Rough figures, taken from calculations and perturbed at random

Formula; Symmetry; System; Method; Remark; Result
HfSiO4; I41/amd; Y-on-Hf substitution as a nearest neighbour of the H_i defect; approximate HSE06; -; binding energy for E_F pinned at the valence band's top 0.29 eV
wurtzite AlN; -; single Zn atom replacing Al and a single Ge atom replacing Al on neighbouring sites; approximate HSE06; -; distance of the 0/-2 level below the conduction band 0.3 eV
monoclinic HfO2; -; single N atom replacing O directly beside Sc at a site normally held by Hf; approximate HSE06; N_O–Sc_Hf(+4) has rearranged away from the named sites; binding energy (positive if they attract) (N_O(+4) + Sc_Hf(0) → N_O–Sc_Hf(+4)) 1.54 eV
4H-SiC; -; Cl at a site normally held by C in the first coordination shell of H at an interstitial site; approximate HSE06; -; energy gain upon Cl_C(+3) + H_i(-1) → Cl_C–H_i(+2) 2.52 eV
TiO2; -; Mo(i) in the +6 charge state, rutile; approximate r2SCAN; r2SCAN's barrier changed by +0.97 eV from the smaller supercell to the larger, so it may not be converged in the cell's size; migration barrier (along [1 -1 0]) 1.42 eV
β-Ga2O3; -; Cl on O's site next to Ge on Ga's site; approximate HSE06; -; binding energy for all-neutral constituents -0.49 eV
m-ZrO2; -; N on O's site next to Ti on Zr's site; approximate HSE06; the host may rearrange around N_O(+3); binding energy of the complex formed via N_O(+3) + Ti_Zr(0) → N_O–Ti_Zr(+3) 1.36 eV
Rh; -; Au_Rh + V_Rh complex, fcc; approximate r2SCAN; -; kinetic barrier to long-range diffusion (in all three dimensions) 2.19 eV
zinc-blende InP; -; 1NN complex of a single P vacancy with O substituting for P; approximate HSE06; "the host may rearrange around O_P–v_P(+2); the host may rearrange around O_P–v_P(0)"; ε(+2/0) above the valence band maximum 1.13 eV
α-Al2O3; -; chlorine atom occupying an oxygen site beside a C_Al substitution; approximate HSE06; "a lower state of C_Al–Cl_O(+3) may be missing; C_Al–Cl_O can rearrange into a lower defect"; pair binding energy at total charge +3 1 eV
rutile GeO2; P42/mnm; As at a site normally held by Ge paired with the Ga-on-Ge substitution at nearest-neighbour distance; approximate HSE06; -; neutral complex dissociation energy 4.3 eV
HfZrO4; Pc; C at an O site next to Ga in place of one Hf atom, an ordered alloy; approximate HSE06; the host may rearrange around C_O(+4); fixed-charge binding energy (q = +3) 2.75 eV
Si2N2O; Cmc21; C on N's site next to a vacancy of N; approximate HSE06; "C_N–v_N can rearrange into a lower defect; v_N can rearrange into a lower defect"; binding energy (positive if they attract) (C_N(-1) + v_N(-1) → C_N–v_N(-2)) -0.01 eV
Ge; -; Ti_i, q = +1, diamond-cubic, unpaired electrons: 3; approximate HSE06; -; migration barrier (in all three dimensions) 1.25 eV
zinc-blende GaP; -; complex of substitutional Cd on the Ga site and one Cd atom in place of a host Ga atom at nearest-neighbour separation; approximate HSE06; -; binding energy (positive if they attract) (Cd_Ga(-1) + Cd_Ga(-1) + h⁺ → Cd_Ga–Cd_Ga(-1)) -0.01 eV
Si; Fd-3m; Si-site C with an adjacent Si vacancy in the 0 charge state, diamond-cubic, unpaired electrons: 2; approximate r2SCAN; "If the spin changes on the way, to 0 unpaired electrons, the barrier in r2SCAN could be as low as 2.46 eV; If the spin changes on the way, to 0 unpaired electrons, the barrier in HSE06 could be as low as 2.37 eV"; hopping barrier for long-range diffusion (in all three dimensions) 2.6 eV
In0.5Ga0.5As, with In and Ga in alternate (001) planes (the real alloy is mostly random); -; one S atom in place of a host As atom as a nearest neighbour of a single S atom replacing As; approximate HSE06; -; binding energy (positive if they attract) (Fermi level at the valence band's top) -0.18 eV
B1 MgO; -; complex of Sc substituting for Mg and a vacancy on the O sublattice at nearest-neighbour separation; approximate HSE06; -; fixed-charge binding energy for Sc_Mg(+1) + v_O(+2) → Sc_Mg–v_O(+3) -1.01 eV
zinc-blende GaAs; -; complex of Mg in place of one Ga atom and an O atom occupying an As site; approximate HSE06; -; energy lowering upon pairing, Mg_Ga(-1) + O_As(0) → Mg_Ga–O_As(-1) 1.14 eV
bulk 2H-MoS2; -; Re occupying one Mo site immediately neighbouring substitutional Se on the S site; approximate HSE06; the donor level of Re_Mo is probably too deep; equilibrium binding energy at the valence band's top -0.15 eV
hexagonal La2O3; -; complex of substitutional F on the O sublattice and N in place of one O atom; approximate HSE06; -; transition level above valence band (0/-2) 5.57 eV
BN; F-43m; Be occupying one B site and the V_B defect on neighbouring sites; approximate HSE06; "Be_B–v_B(-3) may not be converged; Be_B–v_B can rearrange into a lower defect"; pair binding energy at total charge -3 -1.38 eV
rutile SnO2; -; nearest-neighbour configuration of the F_O substitutional defect and a single F atom replacing O; approximate HSE06; -; binding energy (positive if they attract) (F_O(+1) + F_O(+1) → F_O–F_O(+2)) -0.4 eV
fluorite CaF2; -; La on Ca's site next to Na on Ca's site; approximate HSE06; -; energy of the +1/0 transition above the valence band top 0.78 eV